Estimated by a model fitted to DFT

{"formula": "rhombohedral LaAlO3", "sg": "R-3c", "case": "Ta on Al's site next to a vacancy of Al", "xc": "ML-HSE", "remark": "shallow levels aren't counted", "transition level below conduction band (-1/-2) [eV]": 0.41}